Estimated by a model fitted to DFT

We ran surrogate HSE06 on the $\mathrm{Nb_{C}}$-$\mathrm{Cl_{C}}$ associate in 4H-SiC (P6$_3$mc) and found that its association energy for neutral defects (energy released on pairing) is 0.99 eV.
We ran surrogate HSE06 on Ga on Zr's site next to interstitial Na in monoclinic ZrO2 (P21/c) and found that its association energy for $\mathrm{Ga_{Zr}}$[0] + $\mathrm{Na_{i}}$[+1] ⇌ ($\mathrm{Ga_{Zr}}$–$\mathrm{Na_{i}}$)[+1] (energy released on pairing) is 0.63 eV.
When the $\mathrm{Vac_{O}}$-$\mathrm{Li_{Al}}$ associate in sapphire (Al$_2$O$_3$) is calculated with estimated HSE06, the association energy for $\mathrm{Li_{Al}}$[-2] + $\mathrm{Vac_{O}}$[+1] ⇌ ($\mathrm{Li_{Al}}$–$\mathrm{Vac_{O}}$)[-1] (energy released on pairing) is 1.46 eV.
We ran estimated HSE06 on the $\mathrm{W_{Hf}}$-$\mathrm{Si_{Hf}}$ associate in HfO$_2$ (Pca2$_1$) (remark: shallow levels aren't counted) and found that its transition level (+4/+3) above E$_v$ is 0.17 eV.